Learned estimates of DFT results for materials that may not exist

When an amorphous Pr₂Ge₂O₇/4H-SiC gate stack is calculated with ML-r²SCAN with hybrid band edges (remark: a learned potential made the glass; this method failed a lab check; 4f levels left out), the ΔEc (Pr₂Ge₂O₇ relative to 4H-SiC) is 0.32 eV. When a Pt₇Cu/ZnTe (001) Schottky contact is calculated with ML-r²SCAN, the interfacial energy σ is 0.56 J m-2. We ran ML-r²SCAN+rVV10 on amorphous Cu73Zr17Si7Hf3 oxide (remark: a learned potential made the glass) and found that its density ρ is 5.58 g/cm³. When a (0001) slab of In₁₈WMo₂O₃₆ (No. 147) is calculated with ML-r²SCAN, the ionization potential is 7.22 eV. When a (103) slab of MgBe₃PbN₄ (No. 139) is calculated with ML-r²SCAN, the surface energy σ is 1.19 J m-2. When In₂Si₃O₉ (No. 12) is calculated with ML-r²SCAN, the electron band mass is 0.43 m₀. We ran ML-HSE06 on MgH₄C₄O₆ (No. 23) and found that its ion-clamped dielectric constant is 2.44. We ran ML-r²SCAN+rVV10 on amorphous Hf₀.₉₃B₀.₀₇O₀.₈₂N₀.₇₆ (remark: a learned potential made the glass) and found that its E-modulus is 163 GPa.